Machine-learning estimates for real and hypothetical materials (not simulated directly).

ZrTaPt₆ (P2₁/m, No. 11)
functional: ML-r²SCAN
density of states at the Fermi level: 0.34 per eV per atom

KAg₄Sn₃ (P4/mmm, No. 123)
functional: ML-r²SCAN
first (lowest) plasmon energy: 10 eV

NbAuGa₂ (P4mm, No. 99)
functional: ML-r²SCAN
cohesive energy per atom with spin-orbit coupling (SOC): 4.1 eV per atom

CaZrPt (P4/nmm, No. 129)
functional: ML-r²SCAN
reflectivity at the dip: 31 %

HfTa2La4 (Immm)
functional: ML-r²SCAN
stiffness matrix element C44: 24 GPa

Ca₅Ga₂Al₃Sn (P-6m2, No. 187)
functional: ML-r²SCAN
mean atomic volume: 25 Å³/atom

CsAuS₄ (P2₁2₁2₁, No. 19)
functional: ML-r2SCAN+rVV10
Poisson ratio (ν): 0.29

Y2MgTe4 (R-3m)
functional: ML-r2SCAN+rVV10
modulus of hydrostatic compression: 30 GPa